# Neural-network predictions for known or invented materials

Task: estimate the ML-r2SCAN+rVV10 result for Dy3InSeS in P-43m, #215 (remark: 4f levels left out).
Answer: estimated E_gap 0.00 eV

Task: estimate the ML-DFT-r2SCAN result for scandium zirconium hafnium carbide (ScZr8Hf7C16) in P-1, #2.
Answer: estimated E_gap 0.00 eV

Q: What does ML-DFT-r2SCAN give for the (100) surface of Ba2EuWO6 in Fm-3m?
A: The work function is 1.76 eV.

Q: What does ML-DFT-r2SCAN give for a (010)-oriented surface of VCuZn intermetallic in Cmme, #67?
A: The surface energy σ is 1.44 J/m2.